These calculated values have been blurred a little, so none is exact

Crystal, Space group, Case, Method, Remark, Result
GaN (gallium mononitride), -, Sc-on-Ga substitution neighboring a Mn-on-Ga substitution, approximate HSE06, -, trap level Et − Ev (+1/0) 0.82 eV
HfO2, Pca21, Si on Hf's site next to a vacancy of O, approximate HSE06, -, binding energy for Si(Hf) (q = 0) + V(O) (q = 0) → (Si(Hf)–V(O)) (q = 0) (positive if bound) 0.76 eV
Si (elemental silicon), -, substitutional Sn dopant neighboring a substitutional Au dopant, approximate HSE06, -, binding energy for neutral defects (positive if bound) -0.29 eV
ordered Hf0.5Zr0.5O2, Pc, "W-on-Hf substitution neighboring an Al-on-Zr substitution, ordered alloy", approximate HSE06, -, trap level Et − Ev (0/-1) 3.93 eV
alpha-quartz SiO2, P3221, Sn on Si's site next to interstitial O, approximate HSE06, -, binding energy for neutral defects (positive if bound) -0.41 eV
sapphire (aluminum(III) oxide), -, N-on-O substitution neighboring a F-on-O substitution, approximate HSE06, -, binding energy for F(O) (q = +1) + N(O) (q = +1) → (F(O)–N(O)) (q = +2) (positive if bound) 0.19 eV
monoclinic zirconium(IV) oxide, -, Hf-on-Zr substitution neighboring a C-on-O substitution, approximate HSE06, -, binding energy for C(O) (q = -2) + Hf(Zr) (q = 0) → (C(O)–Hf(Zr)) (q = -2) (positive if bound) 0.13 eV
β-gallium sesquioxide, -, vacancy on the Ga sublattice neighboring a Ge-on-Ga substitution, approximate HSE06, v_Ga can rearrange into a lower defect, binding energy for neutral defects (positive if bound) 3.14 eV